Surrogate-model predictions

a film of Os(0001) (P63/mmc) on Hf2Si(101) (I4/mcm) was studied in ML-r²SCAN+rVV10, where its work of separation equals 4.53 J/m².

Within ML-r²SCAN+rVV10, Cd(0001) on TiSi2(001) (C54 structure) (remark: this method has passed no lab check, and failed one on pairs that react) is found to have a work of separation of 1.57 J/m².

Ibam Ba2ZnAs2(010) on P-3m1 SrMg2Sb2(10-11) was studied in ML-r²SCAN+rVV10, where its work of separation equals 0.69 J/m².

Within ML-r²SCAN+rVV10, a film of LuMg(110) (Pm-3m) on YB6(110) (Pm-3m) is found to have a work of separation of 3.45 J/m².

a film of Ti2AlC(0001) (P63/mmc) on ZrRh3(111) (Pm-3m) was studied in ML-r²SCAN+rVV10, where its work of separation equals 4.92 J/m².

Within ML-r²SCAN+rVV10, P63/mmc ZrNi3(10-10) on P63/mmc Re(10-11) is found to have a work of separation of 5.59 J/m².

a film of PtSn2(111) (Fm-3m) on CoPt(100) (P4/mmm) was studied in ML-r²SCAN+rVV10, where its work of separation equals 2.5 J/m².

a film of Cr3Si(110) (Pm-3n) on PtIn2(110) (Fm-3m) was studied in ML-r²SCAN+rVV10, where its work of separation equals 3.49 J/m².

a film of TaNi3(010) (Pmmn) on SrMg2Sb2(0001) (P-3m1) was studied in ML-r²SCAN+rVV10 (remark: this method failed a lab check: work of separation), where its work of separation equals 2.6 J/m².

a film of ZrTe(10-11) (P-6m2) on Pt2Si3(0001) (P63/mmc) was studied in ML-r²SCAN+rVV10, where its work of separation equals 2.6 J/m².

Rh(001) in contact with TiSi-terminated Ti5Si3(10−11) was studied in ML-r²SCAN+rVV10 (remark: this method has passed no lab check, and failed one on pairs that react), where its work of separation equals 5.57 J/m².

Pm-3m ZrRh3(100) on P-6m2 NbN(10-10) was studied in ML-r²SCAN+rVV10, where its work of separation equals 3.35 J/m².

Within ML-r²SCAN+rVV10, a film of CoSn(10-10) (P6/mmm) on Ru(10-10) (P63/mmc) is found to have a work of separation of 4.64 J/m².

a film of ZrRh3(100) (Pm-3m) on LaMg(110) (Pm-3m) was studied in ML-r²SCAN+rVV10, where its work of separation equals 3.8 J/m².

a film of TaGe2(10-10) (P6222) on CoCr2O4(110) (Fd-3m) was studied in ML-r²SCAN+rVV10 (remark: this method failed a lab check: work of separation), where its work of separation equals 2.49 J/m².

Within ML-r²SCAN+rVV10, a film of Be2C(111) (Fm-3m) on SrCaSn(100) (Pnma) is found to have a work of separation of 0.65 J/m².